Compound, Space group, Method, Result
Zn3Cu2NiP6O21, P21/c, ML-r2SCAN+U, m_e* 26.1 m_e
Y₁₂Al₉Zn₂In₃Ga₆, "R3̄m, rhombohedral", ML-DFT-r2SCAN, bulk modulus B 74 GPa
C10H12AuN3O6, P-1, ML-r2SCAN+rVV10, m_e* 5.8 m_e
Nb₉Al₃In₄GaAg₃, "P6₃/mmc, hexagonal", ML-DFT-r2SCAN, estimated band gap 0.00 eV